Estimates for ideal, clean interfaces

According to ML-predicted r²SCAN+rVV10, a rhodium(111) coating on Ti-terminated pentatitanium trisilicide (10−11) (remark: this method has passed no lab check, and failed one on pairs that react) has a work of separation of 5.24 J/m². At the ML-predicted r²SCAN+rVV10 level, P21/c Pd7Se2(001) on Fddd Ag2SO4(011) (remark: this method failed a lab check: work of separation) shows a work of separation of 1.28 J/m².